Estimated by a model fitted to DFT

[ML-r2SCAN+rVV10] Ruddlesden-Popper Ca₃Ti₂O₇(100) with an orthorhombic MoO₃(100) overlayer: work of separation = 0.64 J/m²
[ML-r2SCAN+rVV10] I41md NbP(001) on Pm-3n Nb3Ge(110): work of separation = 4.45 J/m²